{"compound": "TaRh₃ contact on InGaP₂ (110)", "method": "ML-r²SCAN", "γ_int [J/m2]": 0.3}
{"compound": "OsO₂ contact on ZnS (001)", "method": "ML-r²SCAN", "γ_int [J/m2]": 0.0}
{"compound": "CoSi₂ contact on 3C-SiC (110)", "method": "ML-r²SCAN", "γ_int [J/m2]": 2.3}
{"compound": "TiPt₃ contact on CdZnTe₂ (110)", "method": "ML-r²SCAN", "γ_int [J/m2]": 1.0}
{"compound": "PdCu₃ contact on ZnSe (110)", "method": "ML-r²SCAN", "γ_int [J/m2]": 1.1}
{"compound": "PtGe₂ contact on Ga₂AsSb (110)", "method": "ML-r²SCAN", "γ_int [J/m2]": 0.5}
{"compound": "ZrGa₂ contact on 6H-SiC (000-1)", "method": "ML-r²SCAN", "γ_int [J/m2]": 1.9}
{"compound": "Ti₅Ge₃ contact on Si (110), with segregated C", "method": "ML-r²SCAN", "γ_int [J/m2]": 0.4}
{"compound": "NbSn₂ contact on In₂AsP (001)", "method": "ML-r²SCAN", "γ_int [J/m2]": 0.7}
{"compound": "TaNi2Ga on SiGe(001)", "method": "ML-r²SCAN", "γ_int [J/m2]": 0.6}
{"compound": "ZrB12 on β-Ga2O3(100)", "method": "ML-r²SCAN", "γ_int [J/m2]": 0.0}
{"compound": "HfW2 on Si(001), with segregated Mg", "method": "ML-r²SCAN", "γ_int [J/m2]": 0.5}
{"compound": "Fe3Pt on InGaAs2(110)", "method": "ML-r²SCAN", "γ_int [J/m2]": 1.7}
{"compound": "NiB contact on BAs (001)", "method": "ML-r²SCAN", "γ_int [J/m2]": 1.2}
{"compound": "YS contact on H-terminated diamond (100)", "method": "ML-r²SCAN", "γ_int [J/m2]": 0.9}
{"compound": "Ti₅Ge₃ contact on ZnTe (110)", "method": "ML-r²SCAN", "γ_int [J/m2]": 0.9}